Values estimated by a neural network for real and hypothetical materials

Within ML-r²SCAN+rVV10, amorphous W45N48H7 at 2.717 g/cm³ (remark: a learned potential made the glass) is found to have a Young's modulus (Y) of 314 GPa.
Sc0.48Te0.39Hf0.13 glass was studied in ML-r²SCAN+rVV10 (remark: a learned potential made the glass), where its Young's modulus (Y) equals 58 GPa.
Within ML-r²SCAN+rVV10, Ga0.33Ti0.28Ge0.2Al0.19O1.74 glass (remark: a learned potential made the glass) is found to have a Young's modulus (Y) of 106 GPa.
Within ML-r²SCAN+rVV10, Te0.4As0.36In0.24 glass (remark: a learned potential made the glass) is found to have a Young's modulus (Y) of 27.2 GPa.
Within ML-r²SCAN+rVV10, amorphous Mo49Te45Si6 oxide (remark: a learned potential made the glass) is found to have a Young's modulus (Y) of 46.2 GPa.
Te0.58Ge0.2Si0.11Se0.11 glass was studied in ML-r²SCAN+rVV10 (remark: a learned potential made the glass), where its Young's modulus (Y) equals 18.8 GPa.
amorphous Si68Al21Zr11 oxynitride with 7% N was studied in ML-r²SCAN+rVV10 (remark: a learned potential made the glass), where its Young's modulus (Y) equals 87 GPa.
Within ML-r²SCAN+rVV10, amorphous Zr45Hf33Ti22 oxide (remark: a learned potential made the glass) is found to have a Young's modulus (Y) of 139 GPa.
Zn0.75Te0.25O1.25 glass was studied in ML-r²SCAN+rVV10 (remark: a learned potential made the glass), where its Young's modulus (Y) equals 70 GPa.
Within ML-r²SCAN+rVV10, amorphous Ge58Hf38Ti4 oxynitride with 43% N (remark: a learned potential made the glass) is found to have a Young's modulus (Y) of 122 GPa.
Zn0.54Sn0.38Ga0.08O1.42 glass was studied in ML-r²SCAN+rVV10 (remark: a learned potential made the glass), where its Young's modulus (Y) equals 113 GPa.
Within ML-r²SCAN+rVV10, Zr0.82Ti0.09Ca0.09Ox glass (remark: a learned potential made the glass) is found to have a Young's modulus (Y) of 132 GPa.
Ca0.63Si0.37O1.37 glass was studied in ML-r²SCAN+rVV10 (remark: a learned potential made the glass), where its Young's modulus (Y) equals 74 GPa.
Within ML-r²SCAN+rVV10, amorphous Ge59Hf22La19 oxide (remark: a learned potential made the glass) is found to have a Young's modulus (Y) of 82 GPa.
Within ML-r²SCAN+rVV10, amorphous Y74Al26 oxynitride with 35% N (remark: a learned potential made the glass) is found to have a Young's modulus (Y) of 116 GPa.
Within ML-r²SCAN, glassy Zr0.48Co0.35Ba0.17 (remark: a learned potential made the glass; the modulus is about 15% above a fully relaxed glass's) is found to have a Young's modulus (Y) of 41.1 GPa.